{"formula": "K3ThF7", "sg": "Cm", "xc": "ML-r²SCAN shifted to the HSE06 gap", "Abbe number (νd)": 92}
{"formula": "Ba2Se4Ti", "sg": "P21/m", "xc": "ML-r²SCAN+rVV10 shifted to the HSE06 gap", "Abbe number (νd)": 8.3}